Surrogate-model predictions

Crystal; Functional; Remark; Result
TiSi2(001) [Fddd] grown on bcc Na(110); ML-r2SCAN+rVV10; -; separation work 0.95 J/m^2
P4/nmm ZrSiS(001) on I4/mmm In(110); ML-r2SCAN+rVV10; -; separation work 0.49 J/m^2
Pm-3m YPt3(100) on Fm-3m Co2FeAl(110); ML-r2SCAN+rVV10; -; separation work 4.08 J/m^2
CrB-type NiB(010) grown on trigonal MgBe2N2(0001); ML-r2SCAN+rVV10; this method failed a lab check: work of separation; separation work 0.89 J/m^2
bcc Li(100) grown on tetragonal SrCu2O2(101); ML-r2SCAN+rVV10; this method failed a lab check: work of separation; separation work 1.52 J/m^2
tetragonal Zr5Te4(110) grown on CsCl-type ThTe(100); ML-r2SCAN+rVV10; -; separation work 2.16 J/m^2
tetragonal TaP(001) grown on cubic GeTe(100); ML-r2SCAN+rVV10; this method failed a lab check: work of separation; separation work 3.31 J/m^2
orthorhombic GaO2H(100) grown on rhombohedral RbDyO2(10-14); ML-r2SCAN+rVV10; -; separation work 0.86 J/m^2
cubic SrPd2(111) grown on cubic LaPt2(111); ML-r2SCAN+rVV10; -; separation work 2.95 J/m^2
Rh(001) on Sn-ended SrSnO3(010) (orthorhombic perovskite structure); ML-r2SCAN+rVV10; this method failed a lab check: a work of adhesion's change between two substrates; ideal work of separation (W_sep) 2.32 J/m^2
cubic ScB12(110) grown on monoclinic TaSb2(001); ML-r2SCAN+rVV10; -; separation work 3.6 J/m^2
trigonal BaMg2P2(10-11) grown on cubic KCl(100); ML-r2SCAN+rVV10; -; separation work 0.48 J/m^2